Estimated by a model fitted to DFT

- monoclinic HfO2 (P21/c), Sc on Hf's site next to interstitial N: estimated DFT-HSE06 (remark: shallow levels aren't counted) donor level (+1/0) above E_v 2.31 eV